Approximate values: calculated results with some random noise added.

Here the Eb for (Ge_Y–V_Y)⁺ from Ge_Y⁺ + V_Y⁰ (positive = bound) for a vacancy–Ge defect pair (V_Y–Ge_Y) in cubic yttrium sesquioxide (Ia3̄, No. 206) (remark: the host may rearrange around Ge_Y–v_Y(+1)) is given by approximate PBE0 as 0.98 eV.
Method: approximate DFT-r2SCAN; property: Eb for (F_C–V_Si)²⁻ from F_C⁺ + V_Si³⁻ (positive = bound); structure: a vacancy–F defect pair (V_Si–F_C) in 4H-carborundum (P6₃mc, No. 186) (remark: v_Si can rearrange into a lower defect); value: about 4.46 eV.
Approximate DFT-r2SCAN | an O–Mg defect pair (O_C–Mg_C) in cubic diamond (carbon) | Eb for (Mg_C–O_C)⁻ from Mg_C⁻ + O_C⁰ (positive = bound) | about 5.7 eV
For a system consisting of a N–N defect pair (N_C–N_C) in 3C-carborundum (F4̄3m, No. 216), the approximate DFT-HSE06 Eb for EF at the CBM (positive = bound) is -0.30 eV.
The approximate DFT-r2SCAN number for the Eb for (Hf_In–W_In)²⁺ from Hf_In⁺ + W_In⁺ (positive = bound) of Hf on In's site next to W on In's site in InGaZnO4 (P2/m, an ordered alloy) is 0.00 eV.
Here the Eb for EF at the VBM (positive = bound) for Cl on O's site next to N on O's site in Cu2O (Pn-3m) (remark: Cl_O–N_O can rearrange into a lower defect) is given by approximate DFT-HSE06 as about 0.2 eV.
With exchange and correlation described by approximate PBE0, the Eb for (Ga_Al–V_O)⁻ from Ga_Al⁻ + V_O⁰ (positive = bound) for Ga on Al's site next to a vacancy of O in α-Al2O3 (R-3c) is about 1.87 eV.
Density functional theory with approximate PBE0 puts the Eb for (Al_Zr–Mg_Hf)⁰ from Al_Zr⁰ + Mg_Hf⁰ (positive = bound) for a Mg–Al defect pair (Mg_Hf–Al_Zr) in monoclinic ordered Hf₀.₅Zr₀.₅O₂ (Pc, No. 7, ordered alloy) (remark: the host may rearrange around Al_Zr–Mg_Hf(0); Al_Zr–Mg_Hf can rearrange into a lower defect; the host may rearrange around Mg_Hf(0)) at 1.63 eV.
The Eb for (V_La–V_O)⁻ from V_La³⁻ + V_O²⁺ (positive = bound) obtained with approximate DFT-HSE06 for a vacancy–vacancy defect pair (V_O–V_La) in rhombohedral lanthanum aluminium oxide is about 1.5 eV.
For the Eb for EF at the CBM (positive = bound) for a vacancy–Si defect pair (V_O–Si_Al) in rhombohedral lanthanum aluminium oxide (R3̄c, No. 167), the approximate DFT-HSE06 value is 0.09 eV.
